| Compound | Space group | Functional | G-modulus [GPa] |
|---|---|---|---|
| CoMg2N6Ti3 | #11 | ML-r2SCAN meta-GGA | 157 |